Estimated by a model fitted to DFT

{"formula": "4H-CSi", "case": "(Mg_{C}–S_{C}) defect complex", "xc": "ML-hybrid DFT (HSE06)", "binding energy (positive if they attract) (Fermi level at the conduction band's bottom) [eV]": 0.88}
{"formula": "alpha-Al2O3", "sg": "R-3c", "case": "Fe on Al's site next to interstitial N", "xc": "surrogate hybrid DFT (HSE06)", "binding energy (positive if they attract) (Fermi level at the conduction band's bottom) [eV]": -0.4}
{"formula": "diamond-cubic Ge", "sg": "Fd-3m", "case": "Pt on Ge's site next to Si on Ge's site", "xc": "ML-estimated hybrid DFT (HSE06)", "binding energy (positive if they attract) (Pt_Ge(-1) + Si_Ge(0) → Pt_Ge–Si_Ge(-1)) [eV]": 0}
{"formula": "h-BN", "sg": "P6₃/mmc, hexagonal", "case": "(Ag_{B}–B_{N}) defect complex", "xc": "estimated hybrid DFT (HSE06)", "binding energy (positive if they attract) (Ag_B(0) + B_N(0) → Ag_B–B_N(0)) [eV]": 4.22}
{"formula": "zinc-blende GaAs", "sg": "F-43m", "case": "Ge on Ga's site next to interstitial H", "xc": "surrogate hybrid DFT (HSE06)", "binding energy (positive if they attract) (Ge_Ga(+1) + H_i(-1) → Ge_Ga–H_i(0)) [eV]": 0.75}
{"formula": "tetragonal rutile O₂Sn", "case": "(Se_{O}–Clᵢ) defect complex", "xc": "estimated hybrid DFT (HSE06)", "binding energy (positive if they attract) (Fermi level at the conduction band's bottom) [eV]": 0.23}
{"formula": "m-HfO₂", "case": "(La_{Hf}–Oᵢ) defect complex", "xc": "ML-predicted hybrid DFT (HSE06)", "binding energy (positive if they attract) (La_Hf(0) + O_i(+2) → La_Hf–O_i(+2)) [eV]": 0.96}
{"formula": "α-quartz SiO2", "sg": "P3221", "case": "Al on Si's site next to Ba on Si's site", "xc": "surrogate hybrid DFT (HSE06)", "binding energy (positive if they attract) (Fermi level at mid-gap) [eV]": -0.77}
{"formula": "baddeleyite (O₂Zr)", "case": "(W_{Zr}–Kᵢ) defect complex", "xc": "ML-hybrid DFT (HSE06)", "binding energy (positive if they attract) (W_Zr(-1) + K_i(0) → W_Zr–K_i(-1)) [eV]": 0.65}
{"formula": "cubic Sc2O3", "sg": "Ia-3", "case": "Ca on Sc's site next to N on O's site", "xc": "ML-estimated hybrid DFT (HSE06)", "binding energy (positive if they attract) (Ca_Sc(-1) + N_O(+1) → Ca_Sc–N_O(0)) [eV]": 0.49}
{"formula": "magnesium oxide MgO", "case": "(F_{O}–P_{Mg}) defect complex", "xc": "ML-hybrid DFT (HSE06)", "binding energy (positive if they attract) (F_O(+1) + P_Mg(-2) + e⁻ → F_O–P_Mg(-2)) [eV]": 1.92}
{"formula": "sinoite (N₂OSi₂)", "case": "(Cl_{O}–Zr_{Si}) defect complex", "xc": "surrogate hybrid DFT (HSE06)", "binding energy (positive if they attract) (Fermi level at mid-gap) [eV]": 0.58}
{"formula": "hafnium zirconium oxide HfZrO₄", "sg": "Pc, monoclinic", "case": "(Be_{Zr}–Ga_{Zr}) defect complex, ordered alloy structure", "xc": "surrogate hybrid DFT (HSE06)", "binding energy (positive if they attract) (Fermi level at mid-gap) [eV]": 0.05}
{"formula": "zinc-blende SiGe", "sg": "F-43m", "case": "C on Si's site next to Pt on Ge's site, an ordered alloy", "xc": "ML-predicted hybrid DFT (HSE06)", "binding energy (positive if they attract) (C_Si(0) + Pt_Ge(-1) → C_Si–Pt_Ge(-1)) [eV]": 0.43}
{"formula": "zinc-blende SZn", "case": "(Be_{Zn}–F_{S}) defect complex", "xc": "ML-hybrid DFT (HSE06)", "binding energy (positive if they attract) (Fermi level at the valence band's top) [eV]": 0.33}
{"formula": "Si", "case": "(B_{Si}–Be_{Si}) defect complex", "xc": "surrogate hybrid DFT (HSE06)", "binding energy (positive if they attract) (B_Si(-1) + Be_Si(-2) → B_Si–Be_Si(-3)) [eV]": -1.23}